Rough figures, taken from calculations and perturbed at random

When a vacancy of O next to interstitial H in monoclinic HfO2 (P21/c) is calculated with approximate HSE06, the binding energy (positive if they attract) (v_O(+2) + H_i(+1) → v_O–H_i(+3)) is -0.14 eV.

When the (V_Si–P_C) defect complex in 4H-SiC (P63mc, no. 186) is calculated with approximate HSE06 (remark: P_C–v_Si can rearrange into a lower defect; v_Si can rearrange into a lower defect), the binding energy (positive if they attract) (P_C(+1) + v_Si(-3) → P_C–v_Si(-2)) is 3.56 eV.

We ran approximate HSE06 on Be on Ga's site next to In on Ga's site in wurtzite GaN (P63mc) and found that its binding energy (positive if they attract) (between neutral defects) is -0.12 eV.

We ran approximate HSE06 on Ga on Si's site next to interstitial Si in diamond cubic Si (Fd-3m) (remark: Ga_Si–Si_i(+1) has rearranged away from the named sites) and found that its binding energy (positive if they attract) (Ga_Si(-1) + Si_i(+2) → Ga_Si–Si_i(+1)) is 1.38 eV.